Sr vacancy (V_Sr) diffusion in Sr2TiO4 (space group Pbam, orthorhombic) (ion charge: 2, path: the easiest) was studied in ML-r2SCAN on a learned potential's paths, where its migration barrier equals 0.67 eV.

Si vacancy (V_Si) diffusion in MoSi2 (space group R-3m, rhombohedral) (path: the easiest) was studied in ML-r2SCAN on a learned potential's paths, where its migration barrier equals 0.43 eV.

Within ML-HSE06 on a learned potential's paths, S vacancy (V_S) diffusion in Na3Sc3TiS8 (space group R-3m, rhombohedral) (ion charge: -2, path: the easiest) is found to have a migration barrier of 1.23 eV.

Ga migration by the interstitial mechanism in AgGa2 (space group I41/amd) (path: the easiest) was studied in ML-r2SCAN on a learned potential's paths, where its migration barrier equals 0.08 eV.

Zr vacancy (V_Zr) diffusion in YZr2B6 (space group P6/mmm, hexagonal) (path: the easiest) was studied in ML-r2SCAN on a learned potential's paths, where its migration barrier equals 4.30 eV.

Se vacancy (V_Se) diffusion in GeSe (space group Pnma, orthorhombic) (ion charge: -2, path: the easiest) was studied in ML-r2SCAN+rVV10 on a learned potential's paths, where its migration barrier equals 0.72 eV.

Within ML-HSE06 on a learned potential's paths, O vacancy (V_O) diffusion in MgZrO3 (space group Pnma, orthorhombic) (ion charge: -2, path: the easiest) is found to have a migration barrier of 0.59 eV.

Within ML-r2SCAN on a learned potential's paths, interstitial vanadium diffusion in V6Al5 (space group P6_3/mmc, hexagonal) (path: the easiest) is found to have a migration barrier of 0.73 eV.